Estimates for ideal, clean interfaces

Crystal, Theory, Remark, Interfacial work of separation [J/m²]
tetragonal Hf2Ge(112) deposited on monoclinic HfSe3(001), estimated r2SCAN+rVV10, this method failed a lab check: work of separation, 1.84
orthorhombic Y3TaO7(110) deposited on monoclinic NdCuS2(001), estimated r2SCAN+rVV10, -, 1.45